Surrogate-model predictions

crystal	symmetry	system	method	result
rhombohedral LAO	#167	zirconium at the lanthanum position next to the carbon interstitial	ML-estimated HSE06	binding energy (positive if they attract) (Zr_La(+1) + C_i(-1) → Zr_La–C_i(0)) 1.13 eV
diamond-cubic Ge	Fd-3m	interstitial Co next to interstitial F	ML-predicted HSE06	binding energy (positive if they attract) (Co_i(+1) + F_i(-1) → Co_i–F_i(0)) 0.52 eV
rutile germania	#136	magnesium at the germanium position next to tantalum at the germanium position	ML-estimated HSE06	binding energy (positive if they attract) (Mg_Ge(-1) + Ta_Ge(+1) → Mg_Ge–Ta_Ge(0)) 0.83 eV
zinc blende gallium antimonide	-	hafnium at the gallium position next to niobium at the gallium position	surrogate HSE06	binding energy (positive if they attract) (Fermi level at mid-gap) 0.1 eV
cubic Y2O3	Ia-3	Cd on Y's site next to interstitial H	ML-estimated HSE06	binding energy (positive if they attract) (between neutral defects) 4.9 eV
monoclinic HfO2	P21/c	Ba on Hf's site next to Si on O's site	ML-predicted HSE06	binding energy (positive if they attract) (Ba_Hf(0) + Si_O(+6) → Ba_Hf–Si_O(+6)) 2.53 eV
beta-Si3N4	P63/m	P on Si's site next to Zn on Si's site	ML-estimated HSE06	binding energy (positive if they attract) (P_Si(+1) + Zn_Si(-1) → P_Si–Zn_Si(0)) 0.95 eV
4H-SiC	P63mc	P on C's site next to Sb on C's site	estimated HSE06	binding energy (positive if they attract) (between neutral defects) -0.32 eV
wurtzite gallium(III) nitride	#186	iron at the gallium position next to zirconium at the gallium position	surrogate HSE06	binding energy (positive if they attract) (between neutral defects) 1.15 eV
sinoite (disilicon dinitride oxide)	-	carbon at the silicon position next to phosphorus at the nitrogen position	ML-HSE06	binding energy (positive if they attract) (Fermi level at mid-gap) 1.43 eV
CuAu-type In₀.₅Ga₀.₅As	-	copper at the gallium position next to zinc at the indium position, ordered alloy structure	ML-HSE06	binding energy (positive if they attract) (Cu_Ga(-1) + Zn_In(-1) → Cu_Ga–Zn_In(-2)) -0.2 eV
alpha-aluminum oxide	#167	oxygen-on-aluminum antisite defect next to phosphorus at the oxygen position	surrogate HSE06	binding energy (positive if they attract) (between neutral defects) 4.08 eV
zircon-type ZrSiO₄	-	aluminum at the zirconium position next to arsenic at the oxygen position	estimated HSE06	binding energy (positive if they attract) (Al_Zr(-1) + As_O(+5) → Al_Zr–As_O(+4)) 3.7 eV
A-lanthana	-	indium at the lanthanum position next to molybdenum at the lanthanum position	ML-HSE06	binding energy (positive if they attract) (In_La(0) + Mo_La(0) → In_La–Mo_La(0)) 0.17 eV
wurtzite zinc(II) oxide	#186	barium at the zinc position next to the potassium interstitial	ML-estimated HSE06	binding energy (positive if they attract) (Ba_Zn(0) + K_i(+1) → Ba_Zn–K_i(+1)) 0.1 eV
HfSiO4	I41/amd	C on O's site next to Mo on Hf's site	estimated HSE06	binding energy (positive if they attract) (C_O(+1) + Mo_Hf(+1) → C_O–Mo_Hf(+2)) 1.54 eV